Machine-learning estimates, not calculations

Formula	Functional	Remark	Work of separation [J/m²]
P63/mmc Er(10-11) on R-3m LaCuO2(01-12)	ML-estimated r2SCAN+rVV10	this method failed a lab check: work of separation	2.1